Surrogate-model predictions

Compound  Space group  System  Method  Remark  Distance of the +1/0 level below the conduction band [eV]
α-quartz SiO2  P3221  nearest-neighbor pair of substitutional K on the Si sublattice and a Br_O substitution  ML-estimated HSE06  shallow levels aren't counted  6.69